LiO(0001)/HfO$_{2}$(010) [Pbca] stack; ML-r²SCAN+rVV10 with HSE06 band edges; valence-band edge of LiO above that of HfO$_{2}$ 2.07 eV
TaAg3 (Pm-3m); ML-r²SCAN (remark: without LO-TO splitting); ω$_{max}$(Γ) 185 cm-1
Co(0001) coating on rhombohedral perovskite-type LaAlO$_{3}$(11$\bar{2}$0); ML-r²SCAN+rVV10 (remark: this method failed a lab check); W$_{sep}$ 1.40 J/m2
β-Al$_{1.5}$Sc$_{0.5}$O$_{3}$/β-Al$_{1.5}$Ga$_{0.5}$O$_{3}$ heterostructure on β-Al$_{0.5}$Ga$_{1.5}$O$_{3}$($\bar{2}$01); an ML model of a dielectric-dependent hybrid + spin-orbit coupling (remark: this method failed a lab check); conduction-band edge of β-Al$_{1.5}$Ga$_{0.5}$O$_{3}$ above that of β-Al$_{1.5}$Sc$_{0.5}$O$_{3}$ -0.37 eV
Fm-3m MgO(100) on P-421m BaSe3(100), fit 4; ML-r²SCAN+rVV10 with HSE06 band edges; valence-band edge of MgO above that of BaSe$_{3}$ -0.57 eV
Ag (Fm-3m), dilute Si solute; ML-r²SCAN; solution energy referenced to the solute's elemental chemical potential 0.88 eV
Al$_{0.5}$Ga$_{0.5}$As$_{0.6875}$Sb$_{0.3125}$/Al$_{0.8125}$Ga$_{0.1875}$As$_{0.6875}$Sb$_{0.3125}$ heterostructure on GaSb(001); ML-HSE06 + spin-orbit coupling (remark: this method failed a lab check); conduction-band edge of Al$_{0.8125}$Ga$_{0.1875}$As$_{0.6875}$Sb$_{0.3125}$ above that of Al$_{0.5}$Ga$_{0.5}$As$_{0.6875}$Sb$_{0.3125}$ 0.14 eV
monoclinic MnPd$_{5}$Pt$_{6}$ (P2/m); ML-r²SCAN; average linear thermal expansion coefficient at 300 K 10.3 ×10⁻⁶ K⁻¹
amorphous Si70Sr23Ta7 oxide; an ML model of a learned potential; ρ$_{mass}$ 3.19 g/cm³
Ni3Pd4 (Immm), (017) surface; ML-r²SCAN; γ$_{surf}$ 1.65 J/m2
cubic GeTe(111)/BaO(100) stack, lattice match 2; ML-r²SCAN+rVV10 with HSE06 band edges; valence-band edge of GeTe above that of BaO 1.95 eV
TiAl$_{3}$/AlN(0001) Schottky contact; ML-r²SCAN; specific interfacial energy 1.83 J/m2
orthorhombic BaGd$_{2}$MgO$_{5}$ (Immm), (011) surface; ML-r²SCAN+U; γ$_{surf}$ 1.11 J/m2
SiP (R-3m); ML-r²SCAN and r²SCAN+rVV10; optical permittivity ε$_{opt}$ 8.7
orthorhombic Hg$_{2}$GeO$_{4}$ (Fddd), vanadium incorporated on the germanium sublattice; ML-r²SCAN+rVV10 with HSE06 band edges (remark: further charges may be stable); trap level E$_{t}$ − E$_{v}$ (+1/0) 2.28 eV
monoclinic MgTi$_{2}$O$_{2}$(PO$_{4}$)$_{2}$ (P2$_{1}$/c), aluminum incorporated on the magnesium sublattice (Al$_{\mathrm{Mg}}$); ML-HSE06 (remark: further charges may be stable); trap level E$_{t}$ − E$_{v}$ (+1/0) 3.99 eV